Output of a DFT surrogate for known or invented materials (not first-principles results)

Task: estimate the ML-r²SCAN+rVV10 result for Au1 In1 Pt1 Te3 in No. 63.
Answer: SOC-corrected cohesive energy 3.40 eV atom⁻¹

Task: estimate the ML-DFT-r2SCAN result for Ga1 Ir3 Sc3 Si1 in No. 15.
Answer: SOC-corrected cohesive energy 5.84 eV atom⁻¹

Q: What does ML-DFT-r2SCAN give for Ga2 La3 Rh4 in No. 12?
A: The SOC-corrected cohesive energy is 5.03 eV atom⁻¹.

Task: estimate the ML-DFT-r2SCAN result for ZrPtC4 in I4/mmm.
Answer: SOC-corrected cohesive energy 6.76 eV atom⁻¹

Q: What does ML-DFT-r2SCAN give for La8Co3Ag8Sn4Ir in P4/mmm?
A: The SOC-corrected cohesive energy is 4.04 eV atom⁻¹.

Q: What does ML-DFT-r2SCAN give for Bi1 K3 O3 in No. 2?
A: The SOC-corrected cohesive energy is 3.28 eV atom⁻¹.

Task: estimate the ML-DFT-r2SCAN result for Ba1 Co1 Ga1 Pt1 in No. 193.
Answer: SOC-corrected cohesive energy 4.11 eV atom⁻¹

Task: estimate the ML-DFT-r2SCAN result for Ca1 Ge1 Pt3 in No. 107.
Answer: SOC-corrected cohesive energy 5.06 eV atom⁻¹

Q: What does ML-DFT-r2SCAN give for Al5Co2Si in Pbam?
A: The SOC-corrected cohesive energy is 4.28 eV atom⁻¹.

Q: What does ML-DFT-r2SCAN give for Ni1 Y2 Zn1 in No. 38?
A: The SOC-corrected cohesive energy is 3.90 eV atom⁻¹.

Q: What does ML-DFT-r2SCAN give for P1 Ti1 W1 in No. 139?
A: The SOC-corrected cohesive energy is 6.02 eV atom⁻¹.

Q: What does ML-DFT-r2SCAN give for Hf6Ru5Ni in Immm?
A: The SOC-corrected cohesive energy is 6.72 eV atom⁻¹.